Machine-learning estimates, not calculations

The first-neighbour pair formed by the F interstitial and substitutional Si on the O site in monoclinic HfO2 was studied in ML-HSE06, where its binding energy, neutral complex from neutral partners equals 3.48 eV.